ML-r2SCAN+rVV10 gives P-6m2 LiPd(0001) on Pnma Ru2Si(010), fit 3 a junction contact potential of 0.0 eV.

ML-r2SCAN+rVV10 predicts that the Ti2InN(0001)/Cr3C2(001) interface has a junction contact potential of 0.0 eV.

ML-r2SCAN+rVV10 predicts that I4/mmm In(001) on I4/mmm La2BiO2(103), fit 4 has a junction contact potential of 0.5 eV.

ML-r2SCAN+rVV10 predicts that I-43d Cu15Si4(100) on I4/mcm Ta2Ni(110) has a junction contact potential of 0.7 eV.

ML-r2SCAN+rVV10 predicts that P213 PtAl(111) on Pm-3m LuMg(111), fit 2 has a junction contact potential of 1.7 eV.

ML-r2SCAN+rVV10 gives the Sn(100)/Co2FeGe(100) [Fm-3m] interface a junction contact potential of -0.2 eV.

ML-r2SCAN+rVV10 gives the PdGa(110)/Nb5Te4(110) interface a junction contact potential of 0.7 eV.

ML-r2SCAN+rVV10 gives the ZrC(100)/TaO2(100) interface a junction contact potential of -0.4 eV.

ML-r2SCAN+rVV10 predicts that the Mg(0001)/Ru(10-10) interface, lattice match 2 has a junction contact potential of -1.0 eV.

ML-r2SCAN+rVV10 predicts that the Os(0001)/Cu3Sn(001) interface, lattice match 3 has a junction contact potential of 0.9 eV.

ML-r2SCAN+rVV10 predicts that the NiS(11-20)/ScRh3(100) interface has a junction contact potential of 0.9 eV.

ML-r2SCAN+rVV10 gives the Sn(110)/CuMnAs(001) interface a junction contact potential of -0.1 eV.

ML-r2SCAN+rVV10 predicts that Pm-3m TbZn(110) on Fm-3m Cu(100), fit 4 has a junction contact potential of -0.9 eV.

ML-r2SCAN+rVV10 predicts that I41/amd YSi2(001) on Pm-3m ScRh3(100) has a junction contact potential of -0.4 eV.

ML-r2SCAN+rVV10 predicts that the Pt(111)/Y2BiO2(103) interface, lattice match 2 has a junction contact potential of 2.1 eV.

ML-r2SCAN+rVV10 gives the rock-salt NbN(100)/Pm(0001) interface a junction contact potential of -0.2 eV.

ML-r2SCAN+rVV10 gives the AlTi4N3(0001)/Bi(0001) interface a junction contact potential of 0.7 eV.

ML-r2SCAN+rVV10 predicts that the PtTe2(0001)/Ni3B(010) interface has a junction contact potential of -0.2 eV.

ML-r2SCAN+rVV10 gives P63/mmc Ho(10-10) on Cmcm ZrSi2(021) a junction contact potential of -1.5 eV.

ML-r2SCAN+rVV10 predicts that the MgCu2(100)/MgPd(110) interface has a junction contact potential of 0.0 eV.

ML-r2SCAN+rVV10 predicts that P4/nmm HfSiS(001) on P63/mcm Ti5Si3(0001) has a junction contact potential of 1.9 eV.

ML-r2SCAN+rVV10 predicts that Fm-3m Co2MnGe(110) on P4/mmm MnPt(110) has a junction contact potential of 0.1 eV.

ML-r2SCAN+rVV10 gives the Co2MnSi(111)/Mo(100) interface a junction contact potential of 0.1 eV.

ML-r2SCAN+rVV10 gives the PrH2(110)/ZrTe2(0001) interface a junction contact potential of -3.0 eV.